Approximate values from a learned model for known or invented materials.

According to ML-DFT-r2SCAN, MoTaCuMg3 (R3m) has an enthalpy of formation of 0.1 eV/atom.

At the ML-DFT-r2SCAN level, a (401)-oriented surface of Mg3Zr4Sr7 (C2/m) shows a workfunction of 2.8 eV.

According to ML-DFT-r2SCAN, Hf5Rh4Ru (P4/mmm) has a predicted E_g of 0.0 eV.

At the ML model of the study of adsorption in HSE06+D4 (starting from r2SCAN's structures) level, a (010)-oriented surface of FeB (Cmcm) shows a H* adsorption energy ΔE_ads (hybrid DFT, HSE06+D4) of -0.2 eV.

According to ML-DFT-r2SCAN, La3Ga2Si3NiAs3O22 (P-1) has a modulus of rigidity (G) of 65 GPa.

At the ML-DFT-r2SCAN level, an amorphous SiO2–HfO2 dielectric stack whose Mg–Ho–O interlayer contains 10.9×10¹⁴ cations per square centimetre (50% Mg and 50% Ho) (remark: a learned potential made the glass; this method failed a lab check; the HfO2 is largely crystalline) shows a gate threshold voltage shift of -0.34 V.

According to ML-r2SCAN+rVV10, a (100)-oriented surface of NaAu2P2 (C2/m) has a workfunction of 3.2 eV.

At the ML-r2SCAN with HSE06 band edges level, an oxygen monovacancy in Fe2MoO6 (P42/mnm) (in the growth regime where the defect forms most readily) (remark: further charges may be stable) shows an energy of defect formation with the Fermi level at the gap centre of -0.7 eV.